Crystal  Symmetry  Case  Theory  Remark  Result
SnGeSe2  Pmn21  -  ML-r2SCAN meta-GGA  -  electronic permittivity by r2SCAN 14.9
AgGeS  Pnma  Ag vacancy  ML-r2SCAN with HSE06 band edges  further charges may be stable  transition level above valence band (0/-1) 0.03 eV
ZrCrPd  Imma  -  ML-r2SCAN meta-GGA  -  shear modulus 64 GPa
BiOBr monolayer on a graphite electrode  -  -  ML-r2SCAN+rVV10  -  unrelaxed work of separation 0.26 J/m²
CoAlIr  Imm2  -  ML-r2SCAN meta-GGA  -  energy of formation -0.47 eV/atom
BeZnHg₂S₄  Cm  -  ML-r2SCAN+rVV10  -  energy of formation -0.62 eV/atom
Sr₂Pr₂Fe₂CoGe₈  P2₁/m  -  ML-r2SCAN meta-GGA  -  plasma energy in r2SCAN 1.79 eV
Sb impurity in Ru at T = 550 K  -  -  ML-r2SCAN meta-GGA  -  free energy of segregation to grain boundaries -0.78 eV
Mg₃Pt₃Ge₄  Im3̄m  (2 1 1)-oriented surface  ML-DFT (PBEsol)  -  work function 4.16 eV
Na₅Sr₅PaAs₂S₇  Pna2₁  -  ML-HSE06 hybrid DFT  -  predicted band gap 1.85 eV
LiTh₂Si₂  P4/mbm  (2 0 1)-oriented surface  an ML model of the study of adsorption in HSE06+D4 (starting from r2SCAN's structures)  -  adsorption energy of CO by HSE06+D4 -2.23 eV
Hf₄Zr₄TaMnN₁₃  P1̄  -  ML-HSE06 hybrid DFT  -  predicted band gap 1.37 eV
InAs/InₓGa₁₋ₓP (x = 0.3125) heterostructure grown on AlAs₀.₁₈₇₅Sb₀.₈₁₂₅(001)  -  -  ML-HSE06+SOC  this method failed a lab check  electron barrier from the first layer into the second 0.51 eV
I-42d AgInTe2(110) on R-3m Bi2Te3(0001), fit 2  -  -  ML-r2SCAN+rVV10 with HSE06 band edges  -  valence offset (film less substrate) 0.29 eV
CsBrF₆  C2  -  ML-HSE06 hybrid DFT  -  electronic permittivity 2.29
interface between Ti₃Ag and Al₂O₃  -  -  ML-r2SCAN meta-GGA  a learned potential made the glass  unrelaxed work of separation 2.42 J/m²
ordered Bi₂Se₁.₅Te₁.₅  P4₁  -  ML-HSE06 hybrid DFT  -  predicted band gap 1.02 eV
In₄S₃  Cmc2₁  (1 1 0)-oriented surface  ML-r2SCAN meta-GGA  -  ionization energy 5.15 eV
Na₆BrCl₂O₆  P2₁2₁2₁  -  ML-r2SCAN+rVV10  -  hole mass 18.7 m_e
Sc2Si2Te3S3  P1  -  ML-r2SCAN+rVV10  without LO-TO splitting  top optical phonon 557 cm-1
2L P  -  -  ML-r2SCAN+rVV10  this method failed a lab check  work of separation 0.374 J/m²
K₃LiGeO₄  Pbca  -  ML-r2SCAN meta-GGA  -  hole mass 16.8 m_e
TiSi₂Se₆  Fdd2  -  ML-r2SCAN+rVV10  without LO-TO splitting  top optical phonon 490 cm-1
Pd₄GaBi₅  C2/m  (0 1 0)-oriented surface  ML-r2SCAN meta-GGA  -  work function 4.22 eV